Machine-learning estimates, not calculations

1. hexagonal La2O3, Ga on the La sublattice next to Cl at an interstitial site: surrogate HSE06 (remark: shallow levels aren't counted) position of the +3/+2 level above the VBM 0.45 eV
2. zinc-blende SiGe, phosphorus on the silicon site next to an extra, interstitial iron atom, an ordered alloy: ML-HSE06 (remark: shallow levels aren't counted) (+2/+1) level measured from the valence band maximum 0.15 eV